Estimates from a network trained on simulations for known or invented materials (not calculations).

* GaAs0.9375P0.0625–InP heterointerface, pseudomorphic on GaAs(001): ML-HSE06+SOC (remark: this method failed a lab check) electron barrier from the first layer into the second -0.2 eV
* CdS–In0.8125Ga0.1875As0.5625P0.4375 heterointerface, pseudomorphic on InP(001): ML-HSE06+SOC (remark: this method failed a lab check) electron barrier from the first layer into the second 0.0 eV
* Si0.125Ge0.875–Si0.96875Ge0.03125 heterointerface, pseudomorphic on Si(110): ML-HSE06+SOC (remark: this method failed a lab check) electron barrier from the first layer into the second -0.1 eV
* InP0.5Sb0.5–In0.25Al0.75As0.4375Sb0.5625 heterointerface, pseudomorphic on GaSb(110): ML-HSE06+SOC (remark: this method failed a lab check) electron barrier from the first layer into the second 0.6 eV
* In0.5625Al0.4375As0.875Sb0.125/In0.5Al0.5As0.5Sb0.5 on InAs0.875Sb0.125(001): ML-HSE06+SOC (remark: this method failed a lab check) electron barrier from the first layer into the second 0.4 eV
* In0.8125Al0.1875As0.8125Sb0.1875–In0.25Ga0.75As heterointerface, pseudomorphic on In0.9375Ga0.0625As(110): ML-HSE06+SOC (remark: this method failed a lab check) electron barrier from the first layer into the second -0.4 eV
* Cd0.8125Mg0.1875S0.75Se0.25–AlSb heterointerface, pseudomorphic on Al0.25Ga0.75Sb(001): ML-HSE06+SOC (remark: this method failed a lab check) electron barrier from the first layer into the second 1.1 eV
* Al0.5Ga0.5As0.125P0.875–Al0.125Ga0.875As heterointerface, pseudomorphic on In0.49Ga0.51As(001): ML-HSE06+SOC (remark: this method failed a lab check) electron barrier from the first layer into the second 0.0 eV
* Cd0.1875Mg0.8125Se–Zn0.1875Mg0.8125Se heterointerface, pseudomorphic on In0.375Ga0.625As(110): ML-HSE06+SOC (remark: this method failed a lab check) electron barrier from the first layer into the second 0.1 eV
* CdSe–Ge heterointerface, pseudomorphic on GaAs(001): ML-HSE06+SOC (remark: this method failed a lab check) electron barrier from the first layer into the second 0.5 eV
* Si0.96875Sn0.03125–Zn0.25Mg0.75S heterointerface, pseudomorphic on Si0.25Ge0.75(001): ML-HSE06+SOC (remark: this method failed a lab check) electron barrier from the first layer into the second 0.7 eV
* Ge–Al0.6875Ga0.3125P heterointerface, pseudomorphic on Al0.25Ga0.75P(110): ML-HSE06+SOC (remark: this method failed a lab check) electron barrier from the first layer into the second 0.1 eV